# Values estimated by a neural network for known or invented materials (not first-principles results)

Ag2BeSnTe4 [I-4, no. 82] by ML-r2SCAN+rVV10 and r2SCAN => largest thickness coupling k2 0.10 %
LuPaSe4 [C2/m, no. 12] by ML-r2SCAN+rVV10 => density 6.75 g/cm³
C4H2Tl2O4 [P21/c, no. 14] by ML-r2SCAN+rVV10 shifted to the HSE06 gap => onset of direct absorption at 1 per μm 4.15 eV
Ta2Se2S [P21/m, no. 11] by ML-r2SCAN+rVV10 => cohesive energy 6.01 eV/atom
SrCaLi2P2 [P-3m1, no. 164] by ML-r²SCAN => vibrational free energy (100 K) 40.9 meV/atom
MnAs2S4 [Pbca] by ML-r²SCAN => distance to the next valence band of its spin 0.004 eV
VMnP2 [Pmn21] by ML-r²SCAN => magnetisation 0.126 T
CuC5Sb2H5I [P-1] by ML-r2SCAN+rVV10 => elastic constant (C12) 13 GPa
Cs3W2Ge2O11 [P21/c, no. 14] by ML-r2SCAN+U => predicted least direct gap 1.60 eV
Ca3LuClO13 [P4/nmm, no. 129] by ML-r2SCAN+rVV10 and r2SCAN => hole polaron binding 277 meV
Zr4NiRh2Ga [P-4m2, no. 115] by ML-r²SCAN => resistivity times mean free path 14.5 ×10⁻¹⁶ Ω m²
Si6MoWS14 [R-3c, no. 167] by ML-r2SCAN+rVV10 => predicted least direct gap slope with log volume 0.37 eV
Ac3PaP2N8 [P-3m1, no. 164] by ML-r²SCAN => predicted least direct gap 2.03 eV
MgFe2F8 [I-42m, no. 121] by ML-r2SCAN+U => elastic constant (C12) 57 GPa
CrCo2MnTe6 [R3, no. 146] by ML-r²SCAN => resistivity times mean free path along best axis 34.6 ×10⁻¹⁶ Ω m²
Au(NO2)(NO3)4 [P21/c, no. 14] by ML-r2SCAN + spin-orbit coupling => conduction spin splitting 0.0 meV
Hf2MoRu5B2 [P4/mbm] by ML-r²SCAN => interband ε2 (0.75 eV) 10.3
bcc Na(110)/tetragonal SrAu2O4(101) stack by ML-r2SCAN+rVV10 => shortest distance across 2.12 Å
MnFe2I2Cl6 [C2/m, no. 12] by ML-r2SCAN+U+rVV10 shifted to the HSE06 gap => efficiency of an ideal solar cell 0.5 μm thick by direct absorption 16.8 %
BaAg6F8 [R-3] by ML-r²SCAN => strongest infrared line 208 cm-1
Ba2SrMn2F10 [R3] by ML-r2SCAN+U shifted to the HSE06 gap => birefringence at 589 nm 0.0054
La11MnZn3In3Ge4C2 [P-4m2, no. 115] by ML-r²SCAN => bulk over shear modulus 1.73
SbPS3 [Pnma, no. 62] by ML-r2SCAN+rVV10 shifted to the HSE06 gap => refractive index at 589 nm (along c) 3.59
Ca(111) on MgO(001) (rock salt structure) by ML-r2SCAN+rVV10 => spacing 2.88 Å
AgNi2SeO6 [P1, no. 1] by ML-r2SCAN+U => minimum lattice thermal conductivity 1.41 W/(m K)
Y2Al6Ga [Cmmm, no. 65] by ML-r²SCAN => absorption of a small sphere in water (400 to 700 nm) 10.0 μm²/μm³
CaTeO4 [Cmcm, no. 63] by ML-r2SCAN + spin-orbit coupling => valence spin splitting 0.00 meV
ZnGa4P4S [R3m] by ML-r2SCAN+rVV10 => mean sound speed 3.99 km/s
Ag2ZnGeSe2S2 [Pmn21] by ML-r²SCAN => largest clamped film e31f 0.266 C/m²
Ca4Si2P5 [F-43m, no. 216] by ML-r²SCAN => highest phonon frequency 482 cm-1
Cu3Bi3Te5 [P6/mmm, no. 191] by ML-r²SCAN => absorption of a small sphere in water (700 to 1350 nm) 2.59 μm²/μm³
RaCO3 [Pnma, no. 62] by ML-r²SCAN => elastic constant (C66) 21.4 GPa